Estimated by a model fitted to DFT

Crystal  Case  Functional  E_bind (As_N (q = 0) + Sr_Al (q = -1) -> (As_N-Sr_Al) (q = -1), energy released on pairing) [eV]
w-aluminum nitride  complex of an As atom occupying a N lattice site and a Sr atom occupying an Al lattice site  estimated HSE06  -0.14